Rough figures, taken from calculations and perturbed at random.

Next is a nearest-neighbor Al_Zr–Sc_Zr pair in monoclinic ZrO2 (#14) (remark: the host may rearrange around Al_Zr–Sc_Zr(0)), where approximate HSE puts the binding energy of the complex (positive means attraction) for Al_Zr^0 + Sc_Zr^0 ⇌ (Al_Zr-Sc_Zr)^0 at 0.84 eV.
The approximate HSE functional places the binding energy of the complex (positive means attraction) for Fermi energy at the conduction band edge for a nearest-neighbor Hf_Ga–Sn_Ga pair in beta-Ga2O3 at -0.36 eV.
Turning to a nearest-neighbor Na_Sr–v_O pair in antiferrodistortive SrTiO3 (remark: sensitive to the host's soft mode; the perfect host can distort, which the reference lacks), the approximate HSE binding energy of the complex (positive means attraction) for Na_Sr^-1 + v_O^+2 ⇌ (Na_Sr-v_O)^+1 amounts to -0.35 eV.
Entry for a nearest-neighbor Bi_Si–C_i pair in Si: approximate HSE binding energy of the complex (positive means attraction) for Fermi energy at mid-gap = 0.30 eV.
If approximate HSE is used for Mg on Hf's site next to Y on Hf's site in HfZrO4 (Pc, an ordered alloy) (remark: Mg_Hf–Y_Hf(-3) can rearrange into a lower defect; Mg_Hf–Y_Hf can rearrange into a lower defect), the resulting binding energy of the complex (positive means attraction) for Fermi energy at the conduction band edge is about -0.22 eV.
Question: For a nearest-neighbor Ge_Y–N_O pair in C-type Y2O3, what is the binding energy of the complex (positive means attraction) for Ge_Y^+1 + N_O^+3 ⇌ (Ge_Y-N_O)^+4 in approximate HSE? Answer: 1.6 eV.
Turning to a nearest-neighbor C_O–La_Zr pair in monoclinic ZrO2 (#14) (remark: the host may rearrange around C_O–La_Zr(+5); C_O–La_Zr(+5) may not be converged; C_O(+6) may not be converged), the approximate HSE binding energy of the complex (positive means attraction) for C_O^+6 + La_Zr^-1 ⇌ (C_O-La_Zr)^+5 amounts to about 1.8 eV.
Entry for a nearest-neighbor Ga_Ge–Si_Ge pair in Ge: approximate HSE binding energy of the complex (positive means attraction) for Ga_Ge^-1 + Si_Ge^0 ⇌ (Ga_Ge-Si_Ge)^-1 = about -0.16 eV.
The value we adopt for the approximate r²SCAN binding energy of the complex (positive means attraction) for C_O^+2 + Mo_In^+1 ⇌ (C_O-Mo_In)^+3 of a nearest-neighbor C_O–Mo_In pair in c-In2O3 (remark: a level of C_O–Mo_In may be missing) is about 1.3 eV.
For a nearest-neighbor C_O–Mg_Hf pair in HfO2 (#29) (remark: the host may rearrange around C_O(+6); C_O(+6) may not be converged), the binding energy of the complex (positive means attraction) for C_O^+6 + Mg_Hf^-2 ⇌ (C_O-Mg_Hf)^+4 at the approximate PBE0 level of theory is 3.10 eV.
In the case of a nearest-neighbor Ga_Hf–N_O pair in ordered Hf0.5Zr0.5O2 (#7, chemically ordered alloy), the binding energy of the complex (positive means attraction) for Fermi energy at mid-gap from approximate HSE is about -0.1 eV.
For reference, the approximate HSE binding energy of the complex (positive means attraction) for Fermi energy at the conduction band edge for a nearest-neighbor C_O–C_O pair in baddeleyite-type HfO2 (remark: a level of C_O–C_O may be missing) is -1.5 eV.
In this work, the binding energy of the complex (positive means attraction) for Al_Zr^-1 + Si_Hf^+1 ⇌ (Al_Zr-Si_Hf)^0 for a nearest-neighbor Al_Zr–Si_Hf pair in ordered Hf0.5Zr0.5O2 (#7, chemically ordered alloy) at the approximate r²SCAN level is 0.6 eV.
We report the approximate HSE binding energy of the complex (positive means attraction) for Fermi level at the host's own trapped hole's level for N on O's site next to P on Ge's site in α-quartz GeO2 (P3121) (remark: the host may rearrange around N_O(+2)) as -2.19 eV.
The short answer is that the approximate r²SCAN binding energy of the complex (positive means attraction) for Sc_Si^-1 + C_i^+1 ⇌ (Sc_Si-C_i)^0 for Sc on Si's site next to interstitial C in 4H-SiC (P63mc) is 1.33 eV.
When O on N's site next to a vacancy of N in wurtzite GaN (P63mc) is treated with approximate HSE, the binding energy of the complex (positive means attraction) for Fermi energy at the valence band edge is about -1.14 eV.
Note that the approximate HSE binding energy of the complex (positive means attraction) for Fermi energy at mid-gap for Ga on In's site next to interstitial F in bixbyite In2O3 (Ia-3) (remark: Ga_In–F_i can rearrange into a lower defect; F_i can rearrange into a lower defect) is 0.1 eV.
